{"formula": "(0 0 1)-oriented Ta5Zn2As surface", "sg": "I4/mcm, #140", "xc": "ML-r2SCAN meta-GGA", "γ_surf [J m⁻²]": 2.2}
{"formula": "(01-18)-oriented Sc2Ir3Ge surface", "sg": "R-3m, #166", "xc": "ML-r2SCAN meta-GGA", "γ_surf [J m⁻²]": 1.8}